Surrogate-model predictions

| Compound | Functional | Remark | Work of separation [J/m²] |
|---|---|---|---|
| Immm Ti3B4(001) on P4/mbm Hf3Si2(100) | ML-estimated r2SCAN+rVV10 | - | 3.6 |
| film of tetragonal In (001) on orthorhombic V$_3$B$_4$ (001) | ML-estimated r2SCAN+rVV10 | - | 3.1 |
| film of orthorhombic Cu$_2$SnTe$_3$ (010) on orthorhombic Ir$_2$Si (010) | ML-estimated r2SCAN+rVV10 | - | 1.8 |
| film of orthorhombic TiB (101) on cubic KCl (100) | ML-estimated r2SCAN+rVV10 | this method failed a lab check: work of separation | 0.6 |
| P63/mmc Hf(0001) on P21/c Pb2O3(100) | ML-estimated r2SCAN+rVV10 | this method failed a lab check: work of separation | 4.4 |
| film of tetragonal MoSi$_2$ (110) on cubic GaN (110) | ML-estimated r2SCAN+rVV10 | this method failed a lab check: work of separation | 2.2 |
| Pm-3m NdHg(111) on C2/m NbAs2(20-1) | ML-estimated r2SCAN+rVV10 | - | 2.2 |
| film of cubic YSe (100) on tetragonal MgF$_2$ (100) | ML-estimated r2SCAN+rVV10 | this method failed a lab check: work of separation | 0.4 |